Estimates, from a fitted model

# ML-estimated bulk modulus [GPa]; ML-estimated rigidity [gigapascals]
La(PO2)3 50 24.6
Ag2BiBr5 21 7.2
Sc0.16Pd0.5F3.84 [Pm-3m, no. 221] 15 10.0
Eu2S3 80 33.7
Nd4Ti3W3O18 150 70
nickel pernitride 210 125
Al2(CrZr)3 120 51
MgYbSi4N7 190 116
Sc0.94Y0.06 55 30.3
Mg0.5Ni2.5O4 180 66
NiPdO2 180 61
strontium thiogallate 41 24.3
ZrNbMn 150 48.1
TbN4 80 39.5
K24Si136 [Fd-3m] 80 50
SrTi(SiS3)3 [P-6c2, no. 188] 40 20.2
Li4ZnI2O2 31 17.6
aluminum monosulfide 32 21.3
Re7Te3 80 37.1
Cr0.9W0.1B2 240 176
Y5SnB2 67 43.4
AuAs5O14 [P21/c, no. 14] 41 25.2
Co3Rh 200 88
YSr2WO6 140 64